Estimates for ideal, clean interfaces

Q: What does estimated r²SCAN+rVV10 give for hexagonal Be(0001)/η′-Cu₆Sn₅(110)?
A: The work per unit area to separate the interface into two free surfaces is 1.98 J/m².